Within ML-r²SCAN and HSE06, BiCu2F8Na in I422, #97 is found to have a magnitude of the hydrostatic piezoelectric coefficient dh of 0.00 pC/N.